Estimates, from a fitted model

For each compound: ML-estimated band gap [eV]; ML-estimated formation energy [eV/atom]; ML-estimated Debye temperature [kelvin]; ML-estimated bulk modulus [GPa]
osmium tetrabromide | 1.22, -0.31, 121, 13.0
Sb₂Ir₀.₀₂Os₀.₉₈ | 0.28, -0.09, 320, 132
BrSeTi | 1.38, -1.40, 187, 23.3
NbNiO₂N | 1.62, -1.65, 502, 199
Cs0.4Rb0.6Lu7Te11 | 1.09, -1.49, 160, 33.5
orthorhombic AgLaBaTe₃ (Cmcm, #63) | 1.68, -1.48, 169, 35.5
Li₀.₉K₀.₁Br | 7.26, -1.85, 240, 23.9
Lu₀.₇₃Tb₀.₂₇VO₄ | 3.60, -3.15, 407, 138
PdSe₂I₆ | 1.04, -0.08, 114, 13.8
CeIn₀.₉Ga₂.₁S₆ | 2.10, -1.28, 267, 49.0
orthorhombic Sb₂S₀.₁Se₂.₉ (Pnma, #62) | 1.15, -0.26, 175, 29.8
AlPSe₃ | 2.29, -0.56, 207, 29.7
Fe₀.₉₈₁In₀.₉₈₁P₀.₀₂₂₈O₃ | 2.07, -1.82, 487, 194
Cu₂Ba₀.₂₅Cd₀.₇₅SnS₄ | 1.49, -0.62, 267, 62
InP0.93Sb0.07 | 1.19, -0.33, 292, 67
Fe0.15Al1.85O3 | 4.47, -3.33, 879, 225